Surrogate-model predictions for real and hypothetical materials.

With ML-DFT-r2SCAN, we obtain for monoclinic As2 In2 Li3 Na3 Sb2 in P2$_1$/c, monoclinic a CBM effective mass of 0.172 m0.